Estimates, from a fitted model

For each compound: ML-estimated fundamental gap [electronvolts]; ML-estimated Debye temperature [kelvins]; ML-estimated melting point T_m [K]; ML-estimated enthalpy of formation ΔH_f [eV atom⁻¹]
triclinic Co11Sb6O26 (#2): 2.41 460 1763 -1.49
Ag2As2H2O7: 3.16 246 714 -1.08
monoclinic CsEu0.25Fe0.75PS3 (#14): 1.67 199 1049 -1.00
In0.4Ga0.82As0.18P0.6: 1.09 290 980 -0.34
S0.1Mo0.82Se1.9W0.18: 1.57 258 1460 -0.76
BiOBr0.29I0.71: 1.79 152 923 -1.06
Ba3CaNb2S9: 1.55 269 1552 -1.81
Sr2CN2Br0.7Cl1.3: 4.68 237 1196 -1.68